Learned estimates of DFT results

[ML-r2SCAN] IrZn8 in I4/mmm: ħω_p (max) = 7.26 eV
[ML-r2SCAN] intermetallic Ti5Mo in Cmmm, No. 65: ħω_p (max) = 3.77 eV
[ML-r2SCAN] La4MnGa3Fe4Si8 in Cmmm: ħω_p (max) = 2.00 eV
[ML-r2SCAN] intermetallic Ca2Cu3Zn4 in Cmce, No. 64: ħω_p (max) = 5.03 eV
[ML-r2SCAN] erbium cobalt silicide Er2CoSi2 in C2/m, No. 12: ħω_p (max) = 2.21 eV
[ML-r2SCAN] NbZn7MoIr5 in R3m: ħω_p (max) = 3.58 eV
[ML-r2SCAN] intermetallic Ti12CuSn3 in Pmmm, No. 47: ħω_p (max) = 2.05 eV
[ML-r2SCAN] Ti3TaC2N2 in R-3m: ħω_p (max) = 6.52 eV
[ML-r2SCAN+rVV10] bismuth telluride BiTe2 in P6_3mc, No. 186: ħω_p (max) = 4.52 eV
[ML-r2SCAN] Tb9Sb5O5 in Fmmm: ħω_p (max) = 2.79 eV
[ML-r2SCAN] intermetallic Ni2Rh5Cu2 in C2/m, No. 12: ħω_p (max) = 4.37 eV
[ML-r2SCAN+rVV10] BiSc4As2Se in P4mm, No. 99: ħω_p (max) = 3.75 eV
[ML-r2SCAN] Hf4CN in P6/m, No. 175: ħω_p (max) = 3.21 eV
[ML-r2SCAN] scandium rhodium phosphide ScRh3P2 in C2/m, No. 12: ħω_p (max) = 2.74 eV
[ML-r2SCAN] Ba2Mg2GeSi in P4mm: ħω_p (max) = 1.41 eV
[ML-r2SCAN] intermetallic Y3Ir2Cu in Pnma, No. 62: ħω_p (max) = 2.47 eV
[ML-r2SCAN+rVV10] Al2Ta3BTe4O2 in P4/m, No. 83: ħω_p (max) = 2.80 eV
[ML-r2SCAN] Au3Ga4Al9La4Ba12 in P6_3mc, No. 186: ħω_p (max) = 1.21 eV
[ML-r2SCAN] intermetallic HfTa4Nb2 in Ama2, No. 40: ħω_p (max) = 2.35 eV
[ML-r2SCAN] SrMoRuAs2 in I-4m2: ħω_p (max) = 3.24 eV
[ML-r2SCAN] Co14AlAu in P4/mmm: ħω_p (max) = 5.62 eV
[ML-r2SCAN] intermetallic Sr2Ag5Ta3 in P-4m2, No. 115: ħω_p (max) = 3.48 eV
[ML-r2SCAN] ScHf5Zn6 in Immm: ħω_p (max) = 3.11 eV
[ML-r2SCAN] barium cobalt phosphide Ba2Co5P4 in C2/m, No. 12: ħω_p (max) = 3.00 eV
[ML-r2SCAN] magnesium germanide Mg3Ge2 in P4_32_12, No. 96: ħω_p (max) = 3.29 eV
[ML-r2SCAN+rVV10] CsCeGe5BiTe8 in R3, No. 146: ħω_p (max) = 0.73 eV
[ML-r2SCAN] titanium nickel arsenide Ti3Ni4As4 in Pm, No. 6: ħω_p (max) = 1.14 eV
[ML-r2SCAN] Sc6Sb2AsTe3 in C2/m, No. 12: ħω_p (max) = 3.18 eV
[ML-r2SCAN] vanadium ruthenium arsenide VRuAs in P-62m, No. 189: ħω_p (max) = 2.38 eV
[ML-r2SCAN] LaNaAs2 in I-4m2: ħω_p (max) = 2.97 eV
[ML-r2SCAN] CaLaCo2Ge4 in Cm: ħω_p (max) = 3.30 eV
[ML-r2SCAN] Au7Co2Sn2 in P-1: ħω_p (max) = 4.42 eV